Estimated by a model fitted to DFT

According to ML-predicted r²SCAN+rVV10, a ζ-Fe2N-type W2C(010)/cubic NbC(100) stack has an ideal work of separation (W_sep) of 3.4 J m-2.

At the ML-predicted r²SCAN+rVV10 level, a hexagonal Mg(0001)/tetragonal CuInS2(101) stack (remark: this method failed a lab check: work of separation) shows an ideal work of separation (W_sep) of 1.1 J m-2.

At the ML-predicted r²SCAN+rVV10 level, a cubic ScPt3(100)/cubic ThN(100) stack shows an ideal work of separation (W_sep) of 3.5 J m-2.

According to ML-predicted r²SCAN+rVV10, a tetragonal Sn(110)/hexagonal SrIn2P2(0001) stack (remark: this method failed a lab check: work of separation) has an ideal work of separation (W_sep) of 1.5 J m-2.

At the ML-predicted r²SCAN+rVV10 level, a tetragonal WSi2(001)/cubic Cu3Au(100) stack shows an ideal work of separation (W_sep) of 3.8 J m-2.

According to ML-predicted r²SCAN+rVV10, I41/amd YVO4(100) on Pnma Sn2S3(001) has an ideal work of separation (W_sep) of 0.3 J m-2.

According to ML-predicted r²SCAN+rVV10, a tetragonal CuAu(110)/hexagonal Ta5N6(0001) stack has an ideal work of separation (W_sep) of 2.7 J m-2.

At the ML-predicted r²SCAN+rVV10 level, P21/m NbSe3(10-1) on C2/m As2Te3(100) (remark: this method failed a lab check: work of separation) shows an ideal work of separation (W_sep) of 0.2 J m-2.

According to ML-predicted r²SCAN+rVV10, Cu3Au(111)/Ti-terminated Ti2AlN(0001) (211 MAX structure) (remark: this method has passed no lab check, and failed one on pairs that react) has a separation work of 4.3 J m-2.

According to ML-predicted r²SCAN+rVV10, Fm-3m Au(110) on C2/m As2Te3(001) (remark: this method failed a lab check: work of separation) has an ideal work of separation (W_sep) of 1.1 J m-2.

At the ML-predicted r²SCAN+rVV10 level, a tetragonal Ta4N5(001)/cubic Tl2PtCl6(100) stack (remark: this method failed a lab check: work of separation) shows an ideal work of separation (W_sep) of 0.8 J m-2.

According to ML-predicted r²SCAN+rVV10, an orthorhombic OsP2(101)/tetragonal LaOBr(001) stack has an ideal work of separation (W_sep) of 0.4 J m-2.

At the ML-predicted r²SCAN+rVV10 level, P-3m1 Pr2O2Se(0001) on P-3m1 CaMg2N2(10-11) shows an ideal work of separation (W_sep) of 1.1 J m-2.

According to ML-predicted r²SCAN+rVV10, a hexagonal MgB2(10-11)/monoclinic MgWO4(010) stack (remark: this method failed a lab check: work of separation) has an ideal work of separation (W_sep) of 0.8 J m-2.

According to ML-predicted r²SCAN+rVV10, an orthorhombic BaAu2P4(001)/hexagonal CaP(10-10) stack has an ideal work of separation (W_sep) of 1.7 J m-2.

At the ML-predicted r²SCAN+rVV10 level, a marcasite-type NiSb2(010)/cubic InAs(110) stack (remark: this method failed a lab check: work of separation) shows an ideal work of separation (W_sep) of 0.7 J m-2.